- triclinic ZnGeSbF₇ (space group P1, #1): ML-r2SCAN+rVV10 shear modulus 12 GPa
- monoclinic Y₆CuPd (space group Cc, #9): ML-r2SCAN shear modulus 20 GPa
- Ti₂CCl₂–1L-MoS₂ interface: ML-r2SCAN+rVV10 with HSE06 band edges (remark: this method failed a lab check) electron barrier 0.6 eV
- monoclinic Cu(NO₃)₂·2H₂O(010) surface (space group P2₁/c, #14): ML-r2SCAN+U+rVV10 surface energy 0.3 J/m²